ML-r²SCAN predicts that amorphous Al$_{0.47}$Mg$_{0.41}$Y$_{0.12}$O$_{x}$N$_{y}$ (N/(N+O) = 0.23) (remark: a learned potential made the glass) has a static dielectric constant of 11.0.
ML-r²SCAN gives amorphous Al$_{0.38}$Si$_{0.33}$Hf$_{0.2}$W$_{0.09}$O$_{1.9}$ (remark: a learned potential made the glass) a static dielectric constant of 7.9.
ML-r²SCAN gives amorphous Sn$_{0.89}$Ge$_{0.11}$O$_{2}$ (remark: a learned potential made the glass) a static dielectric constant of 14.3.
ML-r²SCAN predicts that amorphous Ti$_{0.74}$Zr$_{0.21}$Si$_{0.05}$O$_{2}$ (remark: a learned potential made the glass) has a static dielectric constant of 27.2.